Estimates from a network trained on simulations for real and hypothetical materials

| formula | symmetry | case | functional | remark | acceptor level (0/−) above Ev [eV] |
|---|---|---|---|---|---|
| tin(IV) selenite | P21/c | O-site N | ML-HSE06 | further charges may be stable | 2.28 |
| Ag2GaAlO4 | P-3m1 | N on O's site | ML-DD-RSH-CAM | further charges may be stable | 1.47 |
| AlBPb4S3Cl2O3 | P321 | O self-interstitial | ML-r2SCAN with HSE06 band edges | further charges may be stable | 1.06 |
| SrGa2As2 | P2/m | As-site S | ML-r2SCAN with HSE06 band edges | further charges may be stable | 0.82 |